Rough figures, taken from calculations and perturbed at random

| Formula | Space group | System | Method | Remark | Result |
|---|---|---|---|---|---|
| zinc-blende indium(III) phosphide | - | interstitial Co (Co_i) diffusion, singly positive, unpaired electrons: 2 | approximate r²SCAN | The search reached its limit of time before it had tried every likely hop, so a lower path is likelier than usual | 3D migration energy barrier Em 0.7 eV |
| tetragonal rutile stannic oxide | - | In at the Sn position next to Ga at the Sn position | approximate HSE06 | the host may rearrange around Ga_Sn–In_Sn(0) | E(0/-) - E_VBM 0.91 eV |
| cubic zinc sulphide | - | sulfur divacancy | approximate HSE06 | - | binding energy (Vac_S^{×} + Vac_S^{×} → (Vac_S-Vac_S)^{×}, > 0 is attractive) 0.29 eV |
| wurtzite AlN | P63mc | Sc on Al's site next to interstitial N | approximate HSE06 | - | binding energy (neutral defects, > 0 is attractive) 0.5 eV |
| wurtzite gallium(III) nitride | #186 | Li interstitial next to Ca at the Ga position | approximate HSE06 | - | E(+/0) - E_VBM 0.42 eV |
| ZrO2 | P21/c | Si migration by the vacancy mechanism, monoclinic, on Zr's site, paired with a vacancy of Zr, charge -4 | approximate r²SCAN | - | (0 1 -1) in-plane migration barrier 4.83 eV |
| Cu2O | Pn-3m | interstitial H next to interstitial H | approximate HSE06 | - | binding energy (H_i^{×} + H_i^{•} → (H_i-H_i)^{•}, > 0 is attractive) 1.03 eV |
| HfZrO4 | Pc | Al on Zr's site next to Y on Hf's site, an ordered alloy | approximate HSE06 | - | E(0/2-) - E_VBM 2.23 eV |